Q: What does ML-r2SCAN meta-GGA give for hexagonal Sn2In3RhLa3 [P-62m]?
A: The estimated band gap is 0.00 eV.